At the ML-r2SCAN level, Nb2Co2In in P4/mbm shows an E_coh per atom of 5.06 eV atom⁻¹. At the ML-r2SCAN level, Ti3Fe2Co7 in R-3m shows an E_coh per atom of 4.88 eV atom⁻¹. At the ML-r2SCAN+rVV10 level, Ca3MgTe3Se in Pm-3m shows an E_coh per atom of 4.09 eV atom⁻¹. According to ML-r2SCAN, La8Al22Ni3Ir3Pt9 in P-6m2 has an E_coh per atom of 5.39 eV atom⁻¹. According to ML-r2SCAN, Zr4Fe3Pt in Pmm2 has an E_coh per atom of 5.61 eV atom⁻¹. According to ML-r2SCAN+rVV10, TlNaZrSe3 in Cmcm has an E_coh per atom of 4.17 eV atom⁻¹. According to ML-r2SCAN, ZrPtTl in Pnma has an E_coh per atom of 5.08 eV atom⁻¹. According to ML-r2SCAN, Mg6TaNb10Zn in P21/m has an E_coh per atom of 4.61 eV atom⁻¹. At the ML-r2SCAN+rVV10 level, Ba3Al2As4 in C2/m shows an E_coh per atom of 4.04 eV atom⁻¹. At the ML-r2SCAN level, Sr3Pb18O6V20 in P-6 shows an E_coh per atom of 4.22 eV atom⁻¹. At the ML-r2SCAN+rVV10 level, K3SbTe4 in Cm shows an E_coh per atom of 2.74 eV atom⁻¹. According to ML-r2SCAN, Mg2MnIn3S8 in C2/m has an E_coh per atom of 3.73 eV atom⁻¹. According to ML-r2SCAN, CaNiMg2Ga in P4/mmm has an E_coh per atom of 2.79 eV atom⁻¹. At the ML-r2SCAN+rVV10 level, SnAsP in Pbam shows an E_coh per atom of 3.32 eV atom⁻¹. At the ML-r2SCAN+rVV10 level, SrRa2Bi in P4/mmm shows an E_coh per atom of 2.56 eV atom⁻¹. At the ML-r2SCAN level, Ba3LaNi5Ag3P7 in P-4m2 shows an E_coh per atom of 4.22 eV atom⁻¹. At the ML-r2SCAN level, Y2Rh5Ga4 in Fmmm shows an E_coh per atom of 5.06 eV atom⁻¹. At the ML-r2SCAN+rVV10 level, InGa2Bi3Se9 in P4322 shows an E_coh per atom of 3.26 eV atom⁻¹. At the ML-r2SCAN level, NaY2Se3 in Pmma shows an E_coh per atom of 4.81 eV atom⁻¹. According to ML-r2SCAN+rVV10, TlMnLaSe3 in Cmc21 has an E_coh per atom of 4.42 eV atom⁻¹. According to ML-r2SCAN, La3AlGaNiAs3Pt4 in P4/nmm has an E_coh per atom of 5.28 eV atom⁻¹. At the ML-r2SCAN level, ScLa14In in P4/mmm shows an E_coh per atom of 3.91 eV atom⁻¹. At the ML-r2SCAN level, NbTa2C2 in R3m shows an E_coh per atom of 7.95 eV atom⁻¹. At the ML-r2SCAN level, BaRhAs2 in Cmcm shows an E_coh per atom of 4.29 eV atom⁻¹.